| crystal | space group | case | method | result |
|---|---|---|---|---|
| tetragonal Mo5GeHg2 | I4/mcm, No. 140 | (312) face | ML-RPBE | adsorption energy of OH by RPBE -0.78 eV |
| orthorhombic CaB2C6 | Cccm, No. 66 | (011) face | ML-r2SCAN | adsorption energy of H by r2SCAN -0.68 eV |
| orthorhombic La2BeZn6Si7 | Imm2, No. 44 | (130) face | ML-RPBE | adsorption energy of N by RPBE -0.60 eV |
| trigonal Co3NiSn10 | P-3m1, No. 164 | (0001) face | an ML model of the study of adsorption in HSE06+D4 (starting from r²SCAN's structures) | adsorption energy of F by HSE06+D4 -0.21 eV |
| tetragonal Zr4CuAl2 | I4mm, No. 107 | (103) face | ML-r2SCAN | adsorption energy of H2O by r2SCAN -1.12 eV |
| tetragonal Pd2PtSi | P4/mbm, No. 127 | (201) face | ML-RPBE | adsorption energy of O by RPBE 0.63 eV |
| tetragonal Pd12In3Al | P4/mmm, No. 123 | (111) face | ML-RPBE | adsorption energy of OH by RPBE 0.06 eV |
| monoclinic W4Al3B4 | C2, No. 5 | (210) face | ML-RPBE | adsorption energy of Cl by RPBE -1.49 eV |